Estimates for ideal, clean interfaces

crystal, theory, remark, work of separation [J/m²]
La2Zr2O7 (110)/Sr2SnS4 (100) interface, surrogate r²SCAN+rVV10, -, 0.8
LuIr2 (111)/Ti2GaN (0001) interface, surrogate r²SCAN+rVV10, -, 5.9
R32 Ni3S2(21-31) on Pm-3m YbIn(111), surrogate r²SCAN+rVV10, -, 1.9
Fm-3m Ni(111) on P63/mmc Os(10-11), surrogate r²SCAN+rVV10, -, 5.4
Pmmn CuTe(001) on Pnnm InS(010), surrogate r²SCAN+rVV10, this method failed a lab check: work of separation, 0.3
Mo3Ge (111)/Ta (100) interface, surrogate r²SCAN+rVV10, -, 4.8
Al (111)/KPrS2 (10-14) interface, surrogate r²SCAN+rVV10, this method failed a lab check: work of separation, 0.6
Zr2Se (110)/cubic CuI (110) interface, surrogate r²SCAN+rVV10, this method failed a lab check: work of separation, 1.6
Ta5B6 (010)/SiO2 (110) [I-42d] interface, surrogate r²SCAN+rVV10, this method failed a lab check: work of separation, 2
VFeSb (110)/Ba2ZnO3 (001) interface, surrogate r²SCAN+rVV10, -, 1.6
Tm (0001)/Co2FeAl (111) interface, surrogate r²SCAN+rVV10, -, 4.3
Sr(001) on Mo-ended SrMoO3(001) (cubic perovskite structure), surrogate r²SCAN+rVV10, "this method has passed no lab check, and failed one on pairs that react", 1.6